Machine-learning estimates, not calculations

crystal	space group	case	theory	remark	result
4H-SiC	-	Cu on the C sublattice and Cl occupying one C site on neighbouring sites	surrogate HSE06	shallow levels aren't counted	+2/+1 thermodynamic level (from VBM) 1.09 eV
diamond cubic Si	-	Pd_Si-Se_Si pair	ML-estimated HSE06	shallow levels aren't counted	E(+2/+1) − E_VBM 0.26 eV
monoclinic ZrO2	-	N_O-S_O pair	estimated HSE06	shallow levels aren't counted	(+3/+1) level measured from the valence band maximum 1.86 eV
cubic In2O3	-	nearest-neighbour configuration of Hf at a site normally held by In and one Ag atom in place of a host In atom	surrogate HSE06	shallow levels aren't counted	transition level above valence band (+2/+1) 0.2 eV
α-quartz SiO2	-	Li_Si-H_i complex	ML-estimated HSE06	shallow levels aren't counted	-1/-2 thermodynamic level (from VBM) 3.72 eV
InGaZnO4	P2/m	Re at an In site beside a Ga_Zn substitution, an ordered alloy	surrogate HSE06	shallow levels aren't counted	transition level for +3/+2 relative to the VBM 1.88 eV
hafnon, HfSiO4	-	Be on Si's site next to interstitial N	ML-HSE06	shallow levels aren't counted	transition level above valence band (0/-1) 3.17 eV
β-Ga2O3	-	nearest-neighbor pair of a Mo_Ga substitution and Mo replacing a Ga atom	ML-estimated HSE06	shallow levels aren't counted	+1/0 ionization level above the VBM 3.07 eV
wurtzite AlN	P63mc	Ge-on-Al substitution as a nearest neighbour of Fe on the Al sublattice	ML-HSE06	shallow levels aren't counted	thermodynamic charge transition level (0/-2) from the valence band 5.11 eV
hexagonal La2O3	P-3m1	substitutional Be on the La site as a nearest neighbour of B on the La sublattice	ML-predicted HSE06	shallow levels aren't counted	transition level for +3/+2 relative to the VBM 0.46 eV
zinc-blende ZnSe	-	substitutional iron on the zinc sublattice paired with a vacant zinc site	surrogate HSE06	shallow levels aren't counted	transition level above valence band (-1/-2) 1.02 eV
zinc-blende GaAs	F-43m	N atom occupying an As site next to Nb on the Ga site	surrogate HSE06	shallow levels aren't counted	+2/+1 level, VBM-referenced 0.13 eV
cassiterite (SnO2)	-	Ag on Sn's site next to interstitial C	estimated HSE06	shallow levels aren't counted	+1/-1 thermodynamic level (from VBM) 2.25 eV
wurtzite GaN	P63mc	nearest-neighbour configuration of an empty Ga lattice site and In substituting for Ga	surrogate HSE06	shallow levels aren't counted	ε(-2/-3) referenced to the valence band edge 2.25 eV
zinc-blende BN	-	interstitial Fe next to interstitial H	ML-estimated HSE06	shallow levels aren't counted	transition level for +2/+1 relative to the VBM 2.24 eV
Hf0.5Zr0.5O2 in hafnia's polar orthorhombic form, with Hf and Zr in alternate (001) planes	-	In_Hf-In_Hf complex	estimated HSE06	shallow levels aren't counted	(0/-2) level measured from the valence band maximum 1.17 eV
rutile GeO2	P42/mnm	Na-on-Ge substitution and Al on the Ge sublattice on neighbouring sites	ML-HSE06	shallow levels aren't counted	transition level above valence band (-2/-3) 1.85 eV
cubic BAs	F-43m	one Cr atom in an interstitial position immediately neighbouring the Cr interstitial	ML-HSE06	shallow levels aren't counted	thermodynamic charge transition level (+1/0) from the valence band 1.15 eV
rutile (TiO2)	-	N substituting for O in the first coordination shell of a single H interstitial	estimated HSE06	shallow levels aren't counted	thermodynamic +8/+6 level above the valence band 0.63 eV
monoclinic HfO2	-	Ba on Hf's site next to Cd on Hf's site	ML-estimated HSE06	shallow levels aren't counted	ε(+1/0) referenced to the valence band edge 0.57 eV
2H-WSe2	P63/mmc	nearest-neighbor pair of a hydrogen interstitial and cadmium at a tungsten site	estimated HSE06	shallow levels aren't counted	position of the -1/-2 level above the VBM 1.39 eV
theta-Al2O3	C2/m	Li_Al substitution next to Zn substituting for Al	estimated HSE06	shallow levels aren't counted	transition level above valence band (-2/-3) 2.46 eV
diamond (C)	-	S_C-Cu_i pair	ML-estimated HSE06	shallow levels aren't counted	transition level above valence band (+3/+2) 0.48 eV
2H-MoS2	P63/mmc	Ta occupying one Mo site directly beside Ni at an interstitial site	estimated HSE06	shallow levels aren't counted	0/-1 ionization level above the VBM 1.2 eV
rock-salt MgO	-	I on the O site next to O replacing a Mg atom	ML-estimated HSE06	shallow levels aren't counted	position of the +1/0 level above the VBM 3.99 eV
diamond-cubic Ge	-	nearest-neighbor pair of interstitial Cl and P substituting for Ge	ML-HSE06	shallow levels aren't counted	energy of the +1/0 transition above the valence band top 0.38 eV
zinc-blende ZnS	-	F at a site normally held by S adjacent to a single As atom replacing S	ML-estimated HSE06	shallow levels aren't counted	E(+1/0) − E_VBM 0.49 eV